Values estimated by a neural network for known or invented materials

## RbB4CN3 [Pmma], (001) surface, from the bulk band edges
ML-HSE06 results
ionization energy: 1.84 eV